Rough figures, taken from calculations and perturbed at random.

Estimated binding energy Eb for (Zr_Hf–V_O)′ from Zr_Hf^{×} + V_O′ (isolated defects minus complex) for zirconium at the hafnium position adjacent to the oxygen vacancy in monoclinic hafnia (approximate PBE0): 0.10 eV.
At the approximate HSE06 hybrid DFT level, the binding energy Eb for EF at the CBM (isolated defects minus complex) for Mg on Si's site next to Ti on Si's site in beta-Si3N4 (P63/m) (remark: some electrons of Mg_Si–Ti_Si(-3) may be the host's own) is -1.51 eV.
For the binding energy Eb for (Li_Ga–S_N)^{•} from Li_Ga^{×} + S_N^{•} (isolated defects minus complex) of lithium at the gallium position adjacent to sulfur at the nitrogen position in hexagonal gallium(III) nitride, approximate HSE06 hybrid DFT yields 0.9 eV.
Density functional theory with approximate r2SCAN meta-GGA puts the binding energy Eb for (C_O–H_i)′′′ from C_O′′ + H_i′ (isolated defects minus complex) for C on O's site next to interstitial H in monoclinic HfO2 (P21/c) at about -0.29 eV.
The approximate r2SCAN meta-GGA functional places the binding energy Eb for (Zn_Si–Na_i)^{×} from Zn_Si′ + Na_i^{•} (isolated defects minus complex) for substitutional zinc adjacent to interstitial sodium in diamond cubic silicon (Fd-3m) at about 1.1 eV.
The approximate HSE06 hybrid DFT binding energy Eb for (B_C–Ga_Si)′ from B_C^{×} + Ga_Si′ (isolated defects minus complex) for boron at the carbon position adjacent to gallium at the silicon position in 4H-silicon carbide (P6_3mc) is about 0.7 eV.
If you need the binding energy Eb for (F_O–Mg_Zr)^{•} from F_O^{•} + Mg_Zr^{×} (isolated defects minus complex) for fluorine at the oxygen position adjacent to magnesium at the zirconium position in monoclinic zirconium dioxide (P2_1/c) (remark: the host may rearrange around F_O–Mg_Zr(+1)), approximate HSE06 hybrid DFT gives about 0.09 eV.
Approximate PBE0 binding energy Eb for (Zr_Si–Zr_Si)′ from Zr_Si′ + Zr_Si^{×} (isolated defects minus complex) for zirconium at the silicon position adjacent to zirconium at the silicon position in alpha-quartz silicon dioxide (P3_221): about 0.31 eV.
Approximate HSE06 hybrid DFT predicts the binding energy Eb for EF at the VBM (isolated defects minus complex) for C on B's site next to Si on B's site in BN (F-43m) to be about -1.03 eV.
The table lists the approximate HSE06 hybrid DFT binding energy Eb for Fermi level at the host's own trapped hole's level (isolated defects minus complex) for lithium at the gallium position adjacent to zirconium at the gallium position in beta-gallium(III) oxide (C2/m) as about -0.41 eV.
Density functional theory with approximate HSE06 hybrid DFT puts the binding energy Eb for (Se_S–V_Mo)^{×} from Se_S^{×} + V_Mo^{×} (isolated defects minus complex) for selenium at the sulfur position adjacent to the molybdenum vacancy in 2H-molybdenum disulphide (P6_3/mmc) at 0.02 eV.
Modelling zinc at the tin position adjacent to the oxygen vacancy in rutile stannic oxide with approximate PBE0, one finds that the binding energy Eb for (Zn_Sn–V_O)^{×} from Zn_Sn′′ + V_O^{••} (isolated defects minus complex) is 2.20 eV.
In the case of strontium at the hafnium position adjacent to tungsten at the hafnium position in monoclinic hafnia, the binding energy Eb for (Sr_Hf–W_Hf)^{×} from Sr_Hf′′ + W_Hf^{••} (isolated defects minus complex) from approximate PBE0 is 1.16 eV.
Checked the approximate HSE06 hybrid DFT binding energy Eb for EF at midgap (isolated defects minus complex) for fluorine at the oxygen position adjacent to zinc at the tin position in rutile stannic oxide (P4_2/mnm) and got about 1.3 eV.
Q: What is the approximate r2SCAN meta-GGA binding energy Eb for (C_O–Zr_Al)^{•••••} from C_O^{••••} + Zr_Al^{•} (isolated defects minus complex) for carbon at the oxygen position adjacent to zirconium at the aluminum position in sapphire (aluminum oxide) (remark: C_O–Zr_Al(+5) may not be converged; the host may rearrange around C_O–Zr_Al(+5); C_O(+4) may not be converged)? A: about -0.99 eV.
The approximate PBE0 functional places the binding energy Eb for (Hf_Y–N_O)^{•••••} from Hf_Y^{•} + N_O^{••••} (isolated defects minus complex) for hafnium at the yttrium position adjacent to nitrogen at the oxygen position in cubic yttria (remark: Hf_Y–N_O(+5) may not be converged) at about -1.12 eV.
Modelling chlorine at the tellurium position adjacent to phosphorus at the tellurium position in zinc-blende ZnTe (remark: the host may rearrange around Cl_Te–P_Te(-2); the host may rearrange around Cl_Te(-1)) with approximate HSE06 hybrid DFT, one finds that the binding energy Eb for (Cl_Te–P_Te)′′ from Cl_Te′ + P_Te′ (isolated defects minus complex) is 0.2 eV.
[approximate PBE0] The binding energy Eb for (Al_Si–S_O)^{••} from Al_Si^{•} + S_O^{•} (isolated defects minus complex) for Al on Si's site next to S on O's site in α-quartz SiO2 (P3221) is about 3.72 eV.
